| Crystal | Space group | Case | Theory | Remark | Result |
|---|---|---|---|---|---|
| orthorhombic La2Fe2S5 | Cmc21 | (010) facet, from the bulk band edges | ML-hybrid DFT (HSE06) | - | ionization energy 5.80 eV |
| Ge/Si1−xGex (x = 0.53125) heterojunction, strained to GaSb (001) | - | - | ML-HSE06 with spin–orbit coupling | this method failed a lab check | electron barrier from the first layer into the second -0.03 eV |
| Pd(111)–Al2O3(100) (β-gallia type) interface | - | - | ML-r2SCAN+rVV10 with HSE06 band edges | - | electron barrier 3.27 eV |
| orthorhombic ordered Sr0.5Ca1.5NiF6 | P21212 | - | ML-r2SCAN+U | - | energy of formation -3.56 eV/atom |
| orthorhombic InAsTe | Pnma | As_i | ML-hybrid DFT (HSE06) | further charges may be stable | transition level above valence band (0/-1) 0.67 eV |
| a-YPbOx (Y:Pb = 90:10) | - | - | ML-r2SCAN with HSE06's shift | a learned potential made the glass; this method failed a lab check | predicted Tauc gap 3.82 eV |
| crystalline IrTa on an a-Al2O3 substrate | - | - | ML-DFT (r2SCAN) | a learned potential made the glass; this method failed a lab check | effective work function 4.39 eV |
| HfNiIrZn | I-4m2 | (100) surface | ML-DFT (r2SCAN) | - | work function 4.37 eV |
| I-42d SiO2(001) on P4mm BaTiO3(100) | - | - | ML-r2SCAN+rVV10 with HSE06 band edges | - | valence offset (film less substrate) -2.02 eV |
| monoclinic MgV3(As2O7)2 | P21/c | - | ML-r2SCAN+U | - | predicted band gap 1.13 eV |
| AgSrAlS3 | Imm2 | - | ML-r2SCAN+rVV10 | - | predicted band gap 1.34 eV |
| monoclinic MgZnBeS3 | P21/c | (100) facet, from the bulk band edges | ML-DFT (r2SCAN) | - | ionization energy 6.55 eV |
| AuInGeTe4 | I-4 | at 300 K | ML-r2SCAN+rVV10 | - | isotopically pure lattice thermal conductivity 1.10 W/(m K) |
| tetragonal CrCo2F9 | I-42m | - | ML-r2SCAN+U | - | energy of formation -2.42 eV/atom |
| Co(0001)–rhombohedral perovskite-type LaAlO3(11−20) interface | - | - | ML-r2SCAN+rVV10 with HSE06 band edges | - | electron barrier 1.56 eV |
| BaAg2MnCl6 | R-3 | - | ML-r2SCAN+U+rVV10 | - | hole mass 5.1 m_e |